Machine-learning estimates, not calculations

## monoclinic HfO$_{2}$, (Si$_{\mathrm{O}}$ + V$_{\mathrm{O}}$) complex
ML-estimated DFT-HSE06 results
remark: shallow levels aren't counted
(4+/2+) thermodynamic transition level above the valence band edge: 2.4 eV